Values estimated by a neural network for materials that may not exist (not calculations)

Calculations on IrAs3 (110) on top of hexagonal CdS (10-10) with ML-r²SCAN+rVV10 (remark: this method failed a lab check) yield a work of separation of 1.0 J/m².